Source of all values: a machine-learned model estimating the named method's output, not calculations or measurements. Some random noise has been added.

As for an overlayer of W(110) on Ta-ended TaN(10-12) (tungsten carbide type) with aluminum at an areal density of 10.5 nm^-2 at the buried interface (remark: this method has passed no lab check, and failed one on pairs that react), the relaxed work of separation (cost per unit area of detaching the film, with the impurity on the more favourable face) with ML-predicted r2SCAN+rVV10 comes out at 3.95 J m⁻².
With exchange and correlation described by ML-predicted r2SCAN+rVV10, the relaxed work of adhesion for TiN(001) on ZrO2(210) (polar orthorhombic hafnia type) with boron impurities at 1.2e15 cm⁻² between them (remark: this method failed a lab check: a work of adhesion's change between two substrates) is 1.5 J m⁻².
System: a film of W(110) on Mn5Si3-type Ti5Si3(10-10) with 13.2 oxygen atoms per square nanometre at the interface (remark: this method has passed no lab check, and failed one on pairs that react); functional: ML-predicted r2SCAN+rVV10; relaxed work of adhesion: 1.5 J m⁻².
Method: ML-predicted DFT (r2SCAN); property: interfacial work of separation (both surfaces relaxed, impurity retained by the one that binds it more strongly); structure: Mo(110) on B-ended aluminium diboride-type TiB2(0001) with an amount of nitrogen equivalent to 0.83 ML trapped beneath the film (remark: not checked against measurements); value: about 1.9 J m⁻².
Note that the ML-predicted DFT (r2SCAN) relaxed work of adhesion for the interface between Ag(111) and Ti-ended Mn5Si3-type Ti5Si3(0001) containing an amount of nitrogen equivalent to 0.86 ML (remark: not checked against measurements) is about 0.7 J m⁻².
[ML-predicted DFT (r2SCAN)] The relaxed separation work for the W(110)/rock salt-type HfN(110) boundary decorated with 12.7 atoms/nm² of sulfur (remark: not checked against measurements) is 1.90 J m⁻².
[ML-predicted r2SCAN+rVV10] The relaxed separation work for the Sn(100)/rock salt-type HfN(001) junction incorporating a sheet density of 1.2e15 boron atoms per cm² (remark: this method has passed no lab check, and failed one on pairs that react) is 1.7 J m⁻².
